Approximate values: calculated results with some random noise added.

If approximate r2SCAN+rVV10 with HSE06 band edges is used for tetragonal AlGaAs₂ (001) [zincblende (100)] with an orthorhombic In₄Se₃ (010) overlayer, the resulting VBO (In₄Se₃ relative to AlGaAs₂) is -0.33 eV.
Evaluating the segregation energy per defect for a Σ11(332) grain boundary in Mo with its roomy atom taken out with approximate r2SCAN (Ansatz, on a learned potential's structure, mesh ang: 32) gives -3.50 eV.
In the case of V_{Hf}-Ti_{Hf} in ferroelectric orthorhombic hafnium dioxide (remark: the host may rearrange around Ti_Hf–v_Hf(0); Ti_Hf–v_Hf can rearrange into a lower defect; v_Hf(0) can rearrange into a lower defect; the host may rearrange around v_Hf(0); v_Hf can rearrange into a lower defect), the binding energy Eb (energy cost of separating the pair) for neutral pair from neutral constituents from approximate hybrid DFT (HSE06) is 0.46 eV.
Evaluating the work per unit area to separate the interface into two free surfaces for I41md TaP(001) on P-3m1 CaMg2Bi2(0001) (remark: this method failed a lab check: work of separation) with approximate r2SCAN+rVV10 gives about 2.6 J/m².
For a system consisting of the orthorhombic GeS (100)/trigonal PtS₂ (0001) interface, the approximate r2SCAN+rVV10 work per unit area to separate the interface into two free surfaces is about 0.4 J/m².
[approximate PBE0] The trap level Et − Ev (2+/1+) for Zr_{Ga}-Ti_{Ga} in beta-gallia (C2/m) is 3.09 eV.
